- CaHfO3/BaTi0.75Hf0.25O3 interface, coherently strained to (001)-oriented LaAl0.25Sc0.75O3: an ML model of a dielectric-dependent hybrid with spin–orbit coupling (remark: this method failed a lab check) CBO (BaHf0.25Ti0.75O3 relative to CaHfO3) -2.76 eV
- β-Al0.25In0.25Ga1.5O3/β-Ga1.75In0.25O3 interface, coherently strained to (001)-oriented β-Al0.5Ga1.5O3: an ML model of a dielectric-dependent hybrid with spin–orbit coupling (remark: this method failed a lab check) CBO (β-In0.25Ga1.75O3 relative to β-Al0.25In0.25Ga1.5O3) -0.18 eV